Learned estimates of DFT results for real and hypothetical materials

Task: estimate the ML-r2SCAN meta-GGA result for the (0 1 0) face of triclinic Cs2Li2GeO4 [P-1] (from the bulk band edges).
Answer: ionization energy 3.28 eV

Task: estimate the ML-HSE06 hybrid DFT result for the (1 0 0) face of monoclinic Ba4Ga(CN2)N3 [C2/m] (from the bulk band edges).
Answer: ionization energy 2.70 eV

Q: What does ML-r2SCAN meta-GGA give for the (0 1 0) face of triclinic NaCuSnPdSe4 [P-1] (from the bulk band edges)?
A: The ionization energy is 5.13 eV.

Task: estimate the ML-HSE06 hybrid DFT result for the (3 1 -1) face of monoclinic Ba2MgTeO6 [C2/m] (from the bulk band edges).
Answer: ionization energy 7.03 eV

Task: estimate the ML-r2SCAN meta-GGA result for the (1 1 0) face of tetragonal Mg31ZnO32 [P4/mmm] (from the bulk band edges).
Answer: ionization energy 5.02 eV

Task: estimate the ML-r2SCAN meta-GGA result for the (100) surface of SnO3 [Fm-3m] (from the bulk band edges).
Answer: ionization energy 7.59 eV

Task: estimate the ML-HSE06 hybrid DFT result for the (0 0 1) face of orthorhombic C7H3N3O4 [Pbcn] (from the bulk band edges).
Answer: ionization energy 7.36 eV

Q: What does ML-HSE06 hybrid DFT give for the (11-20) surface of Cu3NbSeS3 [R3m] (from the bulk band edges)?
A: The ionization energy is 5.34 eV.

Q: What does ML-HSE06 hybrid DFT give for the (0 1 0) face of orthorhombic Zn2BeO3 [Imm2] (from the bulk band edges)?
A: The ionization energy is 7.03 eV.

Task: estimate the ML-r²SCAN+rVV10 result for the (0 1 0) face of monoclinic Mn3Cu3BiTe4Se2 [P21/c] (from the bulk band edges).
Answer: ionization energy 4.86 eV

Q: What does ML-HSE06 hybrid DFT give for the (0 1 0) face of double perovskite Sr2NiUO6 (from the bulk band edges)?
A: The ionization energy is 6.63 eV.

Q: What does ML-r2SCAN meta-GGA give for the (01-12) face of rhombohedral AgGaO2 [R-3m] (from the bulk band edges)?
A: The ionization energy is 5.69 eV.